| Formula | Symmetry | System | Method | Remark | Result |
|---|---|---|---|---|---|
| junction between KNb0.5Ta0.5O3 and Ca0.5Ba0.5SnO3, strained to PbSn0.75Ti0.25O3 (001) | - | - | an ML model of a dielectric-dependent hybrid + spin-orbit coupling | this method failed a lab check | CBO (second layer relative to the first layer) 0.17 eV |
| ClO4RbSZn | P2_1/c, #14 | - | ML-DFT (r2SCAN) | without LO-TO splitting | ω_max(Γ) 1232 cm⁻¹ |
| Ti2B5 | C2/m | - | ML-DFT (r2SCAN) | - | estimated energy band gap 0.00 eV |
| Al2MnSSe3 | P1, #1 | - | ML-DFT (r2SCAN) | - | effective hole mass 3.3 mₑ |
| Cd4TeSe3 | R3m | Li on Cd's site | ML-DD-RSH-CAM | further charges may be stable | (0/-) level relative to the valence band maximum 0.07 eV |
| Se2SnSr | R-3m, #166 | - | ML-r2SCAN+rVV10 | - | estimated energy band gap 1.44 eV |
| amorphous As53La37Sc10 oxide | - | - | an ML model of a learned potential | - | mass per unit volume 4.81 g/cm3 |
| GaInTe | Imma, #74 | - | ML-DFT (r2SCAN) | without LO-TO splitting | ω_max(Γ) 179 cm⁻¹ |
| Al3BaPt4Zr | P4/mmm, #123 | - | ML-DFT (r2SCAN) | - | shear elastic modulus 35.1 GPa |
| La3Zr6N4 | P-6m2 | - | ML-DFT (r2SCAN) | - | E_form -1.11 eV per atom |
| BaGe2Sr3 | Pmc2_1, #26 | - | ML-DFT (r2SCAN) | - | effective hole mass 0.58 mₑ |
| amorphous H32Si38C15N15 at 1.844 g/cm³ | - | - | ML-DFT (r2SCAN) | a learned potential made the glass | ε_s 5.95 |